Ba4CaAl8Zn3Ag8 (Amm2, #38) by ML-DFT-r2SCAN => plasma frequency 3.0 eV
SrRh3B (Pm-3m, #221) by ML-DFT-r2SCAN => plasma frequency 4.4 eV
Zn2Ir (I4/mmm, #139) by ML-DFT-r2SCAN => plasma frequency 6.1 eV
Ba3Dy4Zn5Cu2Ge10 (P6/mmm, #191) by ML-DFT-r2SCAN => plasma frequency 2.6 eV
BaMg2InSn (P4/nmm) by ML-DFT-r2SCAN => plasma frequency 3.8 eV
FeV2TcO8 (Cmmm) by ML-r²SCAN+U => plasma frequency 1.3 eV
Sr6Ga3Pd3Ru2O19 (Cmmm, #65) by ML-DFT-r2SCAN => plasma frequency 1.0 eV
Ir2Ru7W3O28 (Cmmm, #65) by ML-r²SCAN+U => plasma frequency 1.7 eV
Y4Al3Sn (Pmm2, #25) by ML-DFT-r2SCAN => plasma frequency 2.8 eV
Ti3Zn4 (I4/mmm, #139) by ML-DFT-r2SCAN => plasma frequency 4.0 eV
LaSc5Ru4 (P4/mmm) by ML-DFT-r2SCAN => plasma frequency 4.6 eV
Hf4Co2Ga5 (P2/m, #10) by ML-DFT-r2SCAN => plasma frequency 3.3 eV
Ba2Ni15Sn6Rh5 (Pmm2) by ML-DFT-r2SCAN => plasma frequency 2.4 eV
Sr4Mn2AlTe10As (Amm2, #38) by ML-r²SCAN+rVV10 => plasma frequency 3.1 eV
CoZr3S6 (Cmmm, #65) by ML-DFT-r2SCAN => plasma frequency 1.8 eV
Zr6RuNi2 (P-62m) by ML-DFT-r2SCAN => plasma frequency 3.0 eV
GaTe3 (Im-3m, #229) by ML-r²SCAN+rVV10, from the Fermi surface => mean plasma frequency 7.9 eV
Sc8CSe3Te4 (R-3m, #166) by ML-DFT-r2SCAN => plasma frequency 2.4 eV
Ni2GaC (P-1, #2) by ML-DFT-r2SCAN => plasma frequency 4.0 eV
Cu5Ga2Sb (P-31m, #162) by ML-DFT-r2SCAN => plasma frequency 6.6 eV
ZrTi2C (P-3m1, #164) by ML-DFT-r2SCAN => plasma frequency 3.4 eV
TbNbRu2 (P31m, #157) by ML-DFT-r2SCAN => plasma frequency 2.8 eV
Ca5InGa4 (P4/mmm, #123) by ML-DFT-r2SCAN => plasma frequency 6.0 eV
ScNi2Al (P6_3/mmc, #194) by ML-DFT-r2SCAN => plasma frequency 4.8 eV
Y2Cu2Ir3 (Pmmm) by ML-DFT-r2SCAN => plasma frequency 3.6 eV
Pb2Hf5N4 (R-3m, #166) by ML-DFT-r2SCAN => plasma frequency 4.4 eV
AuScSnTe3 (Cmcm) by ML-r²SCAN+rVV10 => plasma frequency 0.9 eV
Eu3Al5 (Cmcm, #63) by ML-DFT-r2SCAN => plasma frequency 2.0 eV
LaIrSb (Pnma) by ML-DFT-r2SCAN => plasma frequency 3.1 eV
WNi2Ir (I-4m2, #119) by ML-DFT-r2SCAN => plasma frequency 4.7 eV
BaSc2InAu4 (R-3m, #166) by ML-DFT-r2SCAN => plasma frequency 3.2 eV
Y5Ga6Ge4 (Pccm) by ML-DFT-r2SCAN => plasma frequency 2.8 eV